These calculated values have been blurred a little, so none is exact

Formula; System; Theory; Pairing energy (positive = bound) for Fermi level in the middle of the gap [eV]
baddeleyite (ZrO₂); silicon–magnesium complex (Si_Zr–Mg_Zr); approximate HSE06 hybrid DFT; 0.59